Fm-3m VN(100) on I4/mcm SrS2(112)
functional: ML-r2SCAN+rVV10 with HSE06 band edges
remark: this method failed a lab check
electron barrier: 1.2 eV

Mo3B2(201)/Lu2O3(110) Schottky contact
functional: ML-r2SCAN+rVV10 with HSE06 band edges
remark: this method failed a lab check
electron barrier: 1.9 eV

P63/mmc Zn(0001) on F-43m SiC(110)
functional: ML-r2SCAN+rVV10 with HSE06 band edges
remark: this method failed a lab check
electron barrier: 0.6 eV

V3B4(001)/Cu2CdGeTe4(001) Schottky contact
functional: ML-r2SCAN+rVV10 with HSE06 band edges
remark: this method failed a lab check
electron barrier: 0.2 eV

Ni3B(010)/trigonal La2O3(01-11) Schottky contact, fit 3
functional: ML-r2SCAN+rVV10 with HSE06 band edges
remark: this method failed a lab check
electron barrier: 2.0 eV

Imm2 Cu2SnTe3(010) on Pmc21 AlGaN2(100) [wurtzite (11-20)], fit 2
functional: ML-r2SCAN+rVV10 with HSE06 band edges
remark: this method failed a lab check
electron barrier: 1.9 eV

Ru2Si(010)/ZnTe(110) Schottky contact
functional: ML-r2SCAN+rVV10 with HSE06 band edges
remark: this method failed a lab check
electron barrier: 0.9 eV

P4/mmm TiAlN2(001) [rock salt (100)] on P4/nmm WO3(001)
functional: ML-r2SCAN+rVV10 with HSE06 band edges
remark: this method failed a lab check
electron barrier: -0.8 eV